Surrogate-model predictions

At the ML-r2SCAN+rVV10 level, Fm-3m ThSe(100) on Fm-3m CrN(100) (remark: this method failed a lab check: work of separation) shows an ideal work of separation (W_sep) of 1.19 J/m^2.